Neural-network predictions for real and hypothetical materials (not simulated directly)

| Compound | Space group | Functional | Result |
|---|---|---|---|
| (001)-oriented Cu36GaZn7K4 surface | I-4m2 | ML-r2SCAN meta-GGA | surface energy 0.2 J/m^2 |
| Co3NiLi5Si3O12 | Pc | ML-r2SCAN+U | heat of formation -2.3 eV atom⁻¹ |